Properties predicted by machine learning for possibly hypothetical materials (not first-principles results):

Crystal, Symmetry, Method, Predicted absorption onset relative to the band gap [eV]
gallium oxychloride, No. 14, ML-r2SCAN shifted to the HSE06 gap, 0.092